Estimates, from a fitted model

# ML-estimated formation enthalpy [eV per atom]; ML-estimated bulk modulus B [GPa]; ML-estimated Debye characteristic temperature [K]; ML-estimated heat conductivity [W/(m K)]
BiClO4: -0.47, 44.8, 231, 1.1
rhombohedral Li2CuF4 (R-3): -2.7, 54, 446, 2.6
platinum(II) bromide: -0.32, 18.6, 123, 3.8
hexagonal NbAl1.5Cu0.5 (P63/mmc): -0.46, 159, 532, 30
AgYF4: -3.3, 87, 316, 1.6
NbMoN2: -0.9, 347, 680, 27
SbCl: -0.55, 17.2, 148, 1.2
CaY: -0.03, 27.9, 232, 32
Tm2Pt: -1.0, 91, 188, 7.5
AlDyTeS4: -1.3, 36.6, 246, 1.1
monoclinic Na0.3Y2S0.8O2.12 (C2/m): -3.5, 113, 426, 3.7
HfGeCl: -1.2, 87, 313, 13
hexagonal Zn0.9Ca0.1 (P63/mmc): -0.21, 74, 364, 34
Pr5AsS2O8: -3.1, 106, 351, 1.7
Na2O3: -1.1, 36.0, 402, 3.0
Tl3CuTe2: -0.25, 25.5, 122, 0.52
ZnSiO4: -2.1, 82, 464, 4.2
NaYbSnS4: -1.3, 40.4, 225, 1.6
InCoO3: -1.6, 204, 467, 9
LaTeO4: -2.4, 100, 354, 2.4
scandium bromide: -2.0, 15.5, 165, 1.7
CaCd2Cl6: -1.8, 23.5, 196, 1.4
KS3: -0.63, 14.7, 218, 1.5
Te4Sm5: -1.5, 51, 190, 2.3